Approximate values: calculated results with some random noise added.

For a MoS₂/MgAl₂S₄ van der Waals heterostructure (remark: this method failed a lab check: barrier for holes), the approximate r2SCAN+rVV10 with HSE06 band edges hole barrier from the lower sheet into the upper is about 0.4 eV.
For a SnSe₂/MoSeTe van der Waals heterostructure (remark: unreliable, as it has next to no gap; this method failed a lab check: barrier for holes), the hole barrier from the lower sheet into the upper expected from approximate r2SCAN+rVV10 with HSE06 band edges is about 0.71 eV.
At the approximate r2SCAN+rVV10 with HSE06 band edges level, the hole barrier from the lower sheet into the upper for an In2Se3-oct/SbI₃ van der Waals heterostructure (remark: this method failed a lab check: barrier for holes) is 0.16 eV.
Within approximate r2SCAN+rVV10 with HSE06 band edges, the hole barrier from the lower sheet into the upper for a PtTeS/MoSeS van der Waals heterostructure (remark: this method failed a lab check: barrier for holes) comes to about 0.01 eV.
Approximate r2SCAN+rVV10 with HSE06 band edges predicts the hole barrier from the lower sheet into the upper for a PtTeSe/MoSTe van der Waals heterostructure (remark: unreliable, as it has next to no gap; this method failed a lab check: barrier for holes) to be about 0.64 eV.
Modelling a WSi₂N₄/MoSi₂N₄ van der Waals heterostructure (remark: this method failed a lab check: barrier for holes) with approximate r2SCAN+rVV10 with HSE06 band edges, one finds that the hole barrier from the lower sheet into the upper is about -0.29 eV.
With approximate r2SCAN+rVV10 with HSE06 band edges, the hole barrier from the lower sheet into the upper for a ZnPS₃/PbI₂ van der Waals heterostructure (remark: this method failed a lab check: barrier for holes) is -0.07 eV.
Next is a HfSe₃/PtO₂ van der Waals heterostructure (remark: this method failed a lab check: barrier for holes), where approximate r2SCAN+rVV10 with HSE06 band edges puts the hole barrier from the lower sheet into the upper at about -3.1 eV.
The table lists the approximate r2SCAN+rVV10 with HSE06 band edges hole barrier from the lower sheet into the upper for LaOI on HfS2 (remark: this method failed a lab check: barrier for holes) as about 0.01 eV.
With the approximate r2SCAN+rVV10 with HSE06 band edges functional, the hole barrier from the lower sheet into the upper for a HfSeS/WTeSe van der Waals heterostructure (remark: this method failed a lab check: barrier for holes) works out to about 0.83 eV.
For a system consisting of a GaSe/BiI₃ van der Waals heterostructure (remark: this method failed a lab check: barrier for holes), the approximate r2SCAN+rVV10 with HSE06 band edges hole barrier from the lower sheet into the upper is about -0.56 eV.
If approximate r2SCAN+rVV10 with HSE06 band edges is used for a MoSTe/PtSe₂ van der Waals heterostructure (remark: this method failed a lab check: barrier for holes), the resulting hole barrier from the lower sheet into the upper is -0.72 eV.
Based on approximate r2SCAN+rVV10 with HSE06 band edges, the hole barrier from the lower sheet into the upper for a PbBi₂Te₄/SnSe₂ van der Waals heterostructure (remark: this method failed a lab check: barrier for holes) is estimated at -0.17 eV.
The approximate r2SCAN+rVV10 with HSE06 band edges hole barrier from the lower sheet into the upper for a SnS₂/Mo₀.₇₅W₀.₂₅S₂ van der Waals heterostructure (remark: this method failed a lab check: barrier for holes) is about 1.75 eV.
